Surrogate-model predictions

* film of TiSi₂(001) [Fddd] on Mg₃Sb₂(0001): surrogate r2SCAN+rVV10 (remark: this method failed a lab check: work of separation) work of separation W_sep 1.6 J m⁻²
* I4/mmm NbPd3(112) on I4/mcm W5Si3(110): surrogate r2SCAN+rVV10 work of separation W_sep 4.2 J m⁻²